orthorhombic IrSb (011) surface [Pnma, orthorhombic]
functional: ML-r²SCAN
r²SCAN adsorption energy of CO: -1.58 eV

rhombohedral Rb<sub>3</sub>Tl<sub>3</sub>CaBr<sub>8</sub> [R-3m, rhombohedral]
functional: ML-r²SCAN+rVV10
average electron effective mass: 0.61 m₀

hexagonal Hf [P6<sub>3</sub>/mmc, hexagonal], dilute Se dopant
functional: ML-r²SCAN
impurity solution energy relative to its pure element: -0.31 eV

antiperovskite Ti<sub>3</sub>InN (100)/cubic TiN (100) interface, lattice match 2
functional: ML-r²SCAN+rVV10
remark: this method failed a lab check
work of separation: 4.15 J/m2

triclinic Zn<sub>3</sub>P<sub>4</sub>PbO<sub>15</sub> [P1, triclinic]
functional: ML-r²SCAN, quasi-harmonic to first order
α<sub>V</sub>/3 at 300 K (r2SCAN): 6.3 ppm/K

NiAuGa [P4/nmm]
functional: ML-r²SCAN
incompressibility: 150 GPa

orthorhombic RaCaTb<sub>4</sub>O<sub>8</sub> [Pmc2<sub>1</sub>, orthorhombic]
functional: ML-PBE0
remark: without LO-TO splitting
highest Γ-point phonon frequency: 623 cm-1

orthorhombic Cu<sub>2</sub>MgSnSe<sub>4</sub> (230) surface [Pmn2<sub>1</sub>, orthorhombic]
functional: ML-r²SCAN
VBM depth below vacuum: 5.11 eV

rhombohedral ScGa<sub>3</sub>S<sub>6</sub> [R3, rhombohedral]
functional: ML-GGA-PBEsol
shear modulus G: 31.7 GPa

orthorhombic SrLa<sub>3</sub>VO<sub>8</sub> [Cmcm, orthorhombic]
functional: ML-r²SCAN
electronic contribution to the dielectric constant from r2SCAN: 3.91

tetragonal UNi<sub>2</sub>V<sub>2</sub> (001) surface [I4/mmm, tetragonal]
functional: an ML model of the study of adsorption in HSE06 (starting from r²SCAN's structures)
S adsorption energy (HSE06): -3.20 eV

monoclinic Pt<sub>5</sub>Si (110) surface [C2/m, monoclinic]
functional: ML-r²SCAN
workfunction: 5.42 eV